These calculated values have been blurred a little, so none is exact.

The approximate r2SCAN+rVV10 with HSE06 band edges number for the CBO (film − the substrate) of trigonal La₂O₂S (0001) with a cubic PbS (111) overlayer is about -1.7 eV.
If you need the CBO (film − the substrate) for orthorhombic AlInN₂ (010) [wurtzite (10-10)] with a rhombohedral MgCN₂ (112̄0) overlayer, approximate r2SCAN+rVV10 with HSE06 band edges gives 2.10 eV.
Note that the approximate r2SCAN+rVV10 with HSE06 band edges CBO (film − the substrate) for tetragonal AgAlSe₂ (110) with a monoclinic CaAl₄O₇ (100) overlayer is 2.36 eV.
The approximate r2SCAN+rVV10 with HSE06 band edges CBO (film − the substrate) for Pc Ag2ZnSiS4(010) on Fm-3m SrTe(100) is about -0.57 eV.
In approximate r2SCAN+rVV10 with HSE06 band edges, the CBO (film − the substrate) associated with P63mc AlN(0001)A on Pnnm InS(101) is about 2.8 eV.
We consider R-3m Bi2GeTe4(0001) on Fm-3m ZrO2(111), for which the approximate r2SCAN+rVV10 with HSE06 band edges CBO (film − the substrate) is about -1.7 eV.
With approximate r2SCAN+rVV10 with HSE06 band edges, the CBO (film − the substrate) for rhombohedral Fe₂O₃ (0001) with a cubic CdS (111)A overlayer is about -1.07 eV.
We report the approximate r2SCAN+rVV10 with HSE06 band edges CBO (film − the substrate) for tetragonal AgAlS₂ (101) with a tetragonal Cu₂ZnSiTe₄ (001) overlayer as about -1.14 eV.
Turning to cubic AgBr (111) with a trigonal SrMg₂Sb₂ (0001) overlayer, the approximate r2SCAN+rVV10 with HSE06 band edges CBO (film − the substrate) amounts to about 0.92 eV.
Our approximate r2SCAN+rVV10 with HSE06 band edges estimate of the CBO (film − the substrate) for R-3m Sb2Te3(0001) on Fm-3m MgO(100) is about -4.25 eV.
